Surrogate-model predictions

I41md TaAs(001) on P42/mcm AgTaF6(001); surrogate r2SCAN+rVV10 (remark: this method failed a lab check: work of separation); work of separation 1.37 J/m²
P6̄m2 NbN(101̄2) with a Fm3̄m HfC(100) overlayer; surrogate r2SCAN+rVV10; work of separation 2.78 J/m²
P6/mmm LaGa₂(101̄2) with a P6₃/mmc MnBi(101̄0) overlayer; surrogate r2SCAN+rVV10; work of separation 1.51 J/m²
P4₂/mnm Bi₂MgO₆(110) with an Im3̄m Nb(100) overlayer; surrogate r2SCAN+rVV10 (remark: this method failed a lab check: work of separation); work of separation 8.16 J/m²
P4₂/ncm AuI(001) with a P6₃/mmc LiO(101̄0) overlayer; surrogate r2SCAN+rVV10; work of separation 0.28 J/m²
Ca-terminated CaZrO₃(010) (orthorhombic perovskite type) covered by Au(111); surrogate r2SCAN+rVV10 (remark: this method failed a lab check: a work of adhesion's change between two substrates); work of separation 0.96 J/m²
Pm3̄m SrMg(100) with a Pm3̄m YbIn(110) overlayer; surrogate r2SCAN+rVV10; work of separation 1.53 J/m²
P-6m2 WC(11-20) on I4/mcm Ta5Si3(110); surrogate r2SCAN+rVV10; work of separation 4.82 J/m²